Machine-learning estimates for known or invented materials (not calculations)

Compound  Space group  System  Functional  Remark  Result
SrPd2P2O  Cm  -  ML-r2SCAN meta-GGA  -  energy of formation -1.25 eV per atom
orthorhombic Ca8Au2InN  Cmmm, no. 65  -  ML-r2SCAN meta-GGA  -  energy of formation -0.62 eV per atom
Pnma CaTiO3(001) on F-43m InSb(110)  -  -  ML-r2SCAN+rVV10  this method failed a lab check  work of separation 0.47 J/m²
monoclinic La2SiO5(100) contacted by rhombohedral MoB2(10-11)  -  -  ML-r2SCAN+rVV10 with HSE06 band edges  this method failed a lab check  electron barrier 2.56 eV
cubic CaFe3C  Pm-3m, no. 221  -  ML-r2SCAN, quasi-harmonic to first order  -  mean linear thermal expansion at 300 K by r2SCAN 10.7 10⁻⁶/K
Cd(0001) on LaGaO3(010) (orthorhombic perovskite structure)  -  -  ML-r2SCAN+rVV10 with HSE06 band edges  -  electron barrier 2.43 eV
amorphous Mg2Ta2O7 on Ge  -  -  ML-r2SCAN with hybrid band edges  a learned potential made the glass; this method failed a lab check  electron barrier 2.38 eV
(011)-oriented triclinic In3AlO6 surface  P-1, no. 2  from the bulk band edges  ML-r2SCAN meta-GGA  -  ionization potential 6.92 eV